Estimates, from a fitted model

# ML-estimated volume per atom [Å³]; ML-estimated Young's modulus [GPa]
YH2Ag2CsClF3: 17.5 41.8
Ce2Ni2AuO: 17.4 110
NaFeC3N3: 14.9 40.8
Ca3S2O9: 12.7 80
Li3.75K1.25GeAs3: 21 52
ZnCu2P2: 15.0 111
K3GdP2S8: 26 27.2
CoAgMo2O8 (P2/c, no. 13): 12.2 81